Surrogate-model predictions

| formula | theory | remark | ideal work of separation [J m-2] |
|---|---|---|---|
| P-3m1 Ti2O(0001) on Fddd RuGa2(001) | surrogate r2SCAN+rVV10 | this method failed a lab check: work of separation | 4.36 |
| film of monoclinic TaAs2 (10-1) on MgCu2-type YNi2 (100) | surrogate r2SCAN+rVV10 | - | 2.86 |
| film of face-centered cubic Rh (110) on cubic YB12 (111) | surrogate r2SCAN+rVV10 | - | 5.38 |
| film of orthorhombic BaAg2 (112) on tetragonal TaMoN (001) | surrogate r2SCAN+rVV10 | - | 1.19 |